Values estimated by a neural network for materials that may not exist (not simulated directly).

tetragonal Pt4S4Zr in I-42m / ML-r²SCAN / elastic constant (C13) 100 GPa